Surrogate-model predictions

| compound | symmetry | system | functional | remark | result |
|---|---|---|---|---|---|
| molybdenite (MoS2) | P63/mmc | Ti on Mo's site next to W on Mo's site | surrogate HSE06 | shallow levels aren't counted | transition level above valence band (-1/-2) 0.66 eV |
| α-Al2O3 | - | complex of Be at an Al site and an extra, interstitial Cu atom | ML-HSE06 | shallow levels aren't counted | +2/+1 level relative to the VBM 1.18 eV |
| monoclinic ZrO2 | P21/c | Zn_Zr-V_Zr complex | ML-HSE06 | shallow levels aren't counted | transition level above valence band (0/-1) 1.35 eV |
| zinc-blende InP | F-43m | O on P's site next to interstitial Fe | ML-estimated HSE06 | shallow levels aren't counted | transition level above valence band (+1/0) 1.01 eV |
| monoclinic HfO2 | - | vacancy of Hf next to interstitial Na | estimated HSE06 | shallow levels aren't counted | transition level above valence band (0/-1) 1.54 eV |
| bixbyite In2O3 | - | Te-on-O substitution next to the F interstitial | estimated HSE06 | shallow levels aren't counted | transition level above valence band (+1/-1) 1.83 eV |
| crystalline InGaZnO4, with Ga and Zn ordered in rows | - | complex of cadmium at a gallium site and a lanthanum atom occupying an indium site | ML-estimated HSE06 | shallow levels aren't counted | 0/-1 level, VBM-referenced 0.69 eV |
| 4H-SiC | - | first-neighbour pair formed by substitutional Zn on the C site and interstitial C | ML-estimated HSE06 | shallow levels aren't counted | thermodynamic charge transition level (0/-1) from the valence band 2.48 eV |